Machine-learning estimates, not calculations

| formula | theory | ideal work of separation [J/m²] |
|---|---|---|
| hexagonal Sr(10-10) deposited on hexagonal Hf3Al3C5(0001) | ML-predicted r2SCAN+rVV10 | 1.59 |